Estimates from a network trained on simulations for materials that may not exist (not calculations)

TmScS3 (space group Pnma), Ge on S's site, in the growth that favours it most by ML-r2SCAN+rVV10 with HSE06 band edges (remark: further charges may be stable) -> energy of defect formation with the Fermi level at the gap centre 2.62 eV
CuSiO3 (copper(II) metasilicate) (space group Pa-3) by ML-r2SCAN+U and HSE06 -> high-frequency dielectric constant ε_∞ 3.26
ScCd (space group Pmma) by ML-r²SCAN -> plasma energy ħω_p (r2SCAN) 3.73 eV
Mg4TeSe3 (space group R3m) by ML-r2SCAN+rVV10 -> average linear thermal expansion coefficient at 300 K 5.4 ppm/°C
Hg2Nb2O7 (space group Fd-3m) by ML-HSE -> total (electronic + ionic) dielectric constant 180
Al2Cd2Hg3Se8 (space group P21), (001) slab by an ML model of the study of adsorption in HSE06 (starting from r2SCAN+rVV10's structures) -> S adsorption energy (HSE06) 0.95 eV
TiTa4C4 (space group C2/m), (201) surface by ML-r²SCAN -> WF 3.61 eV
GeSnC2 (space group P3m1) by ML-r²SCAN -> r2SCAN-calculated ε_inf 8.2
Ta2VN5 (space group P1) by ML-r2SCANh -> enthalpy of formation -1.11 eV per atom
a-Se0.83Si0.14As0.03 by ML-r2SCAN with HSE06's shift (remark: a learned potential made the glass; this method failed a lab check) -> predicted band gap energy by the Tauc method 1.66 eV
GaTi2TaO8 (space group P2/m) by ML-r2SCANh -> predicted bandgap 3.52 eV
GaP(110)/NbH2 interface by ML-r2SCAN with HSE06 band edges (remark: this method failed a lab check) -> Schottky barrier Φ_n 1.08 eV
Mo3Ge on ZnO(0001) by ML-r2SCAN with HSE06 band edges (remark: this method failed a lab check) -> Schottky barrier Φ_n -0.24 eV
VMo2Te6 (space group Cmcm) by ML-r2SCAN+rVV10 -> predicted bandgap 0.00 eV
monolayer GaSe on Ru(11-20) by ML-r2SCAN+rVV10 -> unrelaxed work of separation W_sep 1.56 J/m^2
Ta(F) alloy at 500 K by ML-r²SCAN -> free energy of grain boundary segregation -1.46 eV